Machine-learning estimates, not calculations

At the estimated DFT-HSE06 level, the hydrogen interstitial neighboring a gallium substitutional on zirconium (H(i)–Ga(Zr)) in HfO4Zr (Pc, No. 7) (ordered alloy) (remark: shallow levels aren't counted) shows a (0/2−) transition level above the valence band of 4.23 eV. At the ML-estimated DFT-HSE06 level, interstitial Cr next to interstitial Cu in C (Fd-3m) (remark: shallow levels aren't counted) shows a (2+/+) double donor level above the valence band of 1.32 eV. According to ML-predicted DFT-HSE06, a manganese substitutional on gallium neighboring an iron substitutional on gallium (MnGa–FeGa) in beta-Ga2O3 (remark: shallow levels aren't counted) has a (+/0) donor level above the valence band of 1.73 eV. According to surrogate DFT-HSE06, F on N's site next to interstitial O in h-BN (P63/mmc) (remark: shallow levels aren't counted) has a (+/0) donor level above the valence band of 1.75 eV. According to ML-predicted DFT-HSE06, the fluorine interstitial neighboring a barium substitutional on silicon (F(i)–Ba(Si)) in low quartz (O2Si) (remark: shallow levels aren't counted) has a (0/−) acceptor level above the valence band of 2.4 eV. According to estimated DFT-HSE06, a zinc substitutional on molybdenum neighboring a titanium substitutional on molybdenum (ZnMo–TiMo) in molybdenite (MoS2) (P63/mmc, No. 194) (remark: shallow levels aren't counted) has a (0/−) acceptor level above the valence band of 0.05 eV. According to ML-estimated DFT-HSE06, the manganese interstitial neighboring a beryllium substitutional on silicon (Mn(i)–Be(Si)) in beta-CSi (remark: shallow levels aren't counted) has a (+/0) donor level above the valence band of 1.32 eV. At the ML-predicted DFT-HSE06 level, the nickel interstitial neighboring an aluminum-site vacancy (Ni(i)–V(Al)) in θ-Al2O3 (remark: shallow levels aren't counted) shows a (2+/+) double donor level above the valence band of 0.85 eV. According to ML-DFT-HSE06, In on La's site next to Mg on La's site in hexagonal La2O3 (P-3m1) (remark: shallow levels aren't counted) has a (+/−) transition level above the valence band of 0.85 eV. According to ML-estimated DFT-HSE06, the fluorine interstitial neighboring the fluorine interstitial (F(i)–F(i)) in AlAs (remark: shallow levels aren't counted) has a (0/2−) transition level above the valence band of 1.23 eV. According to ML-DFT-HSE06, Ag on Al's site next to interstitial Cl in rhombohedral LaAlO3 (R-3c) (remark: shallow levels aren't counted) has a (0/−) acceptor level above the valence band of 1.46 eV. At the ML-estimated DFT-HSE06 level, a bromine substitutional on sulfur neighboring an aluminum substitutional on tungsten (BrS–AlW) in 2H-S2W (remark: shallow levels aren't counted) shows a (−/2−) double acceptor level above the valence band of 0.54 eV.